# Values estimated by a neural network for materials that may not exist

[ML-r2SCAN+rVV10] SnBeCu2Te4 [No. 121], (100) surface: surface energy = 0.60 J/m2
[ML-HSE06 hybrid DFT] ordered K0.5Na0.5PaF6 [No. 84]: predicted band gap = 6.53 eV
[ML-r2SCAN+rVV10 with HSE06 band edges] BaAgP(0001) covered by SrTe(100): valence offset (film less substrate) = -2.43 eV
[ML-r2SCAN meta-GGA] Hf8Cr4Tb [No. 139], (110) surface: work function = 3.61 eV
[an ML model of a learned potential] amorphous Si45Sr40La15 oxide: density = 3.98 g/cm³
[ML-r2SCAN meta-GGA] Rh3In2Se2 [R-3m], neutral Rh vacancy, Rh-rich: defect formation energy = 1.04 eV
[ML-r2SCAN+rVV10] ZrLi2Br6 [No. 128]: predicted band gap = 2.82 eV
[ML-HSE06 + spin-orbit coupling] Al0.75Ga0.25P0.625Sb0.375/InxGa1−xAs (x = 0.375) heterostructure on In0.25Ga0.75As(001) (remark: this method failed a lab check): hole barrier from the first layer into the second = -0.11 eV